{"formula": "HfTiTaSnB5", "sg": "P-6m2", "case": "(0001) surface", "xc": "ML-r²SCAN", "work function [eV]": 4.9}